ML estimates:

ML-r²SCAN+rVV10 run on (O2)RhF6 (P-1, triclinic) finished: shear modulus G = 9.1 GPa
ML-r²SCAN+rVV10 with HSE06 band edges run on β-W(100) contact to tetragonal RbAlF4(001) (remark: this method failed a lab check) finished: ΦBn = 5.02 eV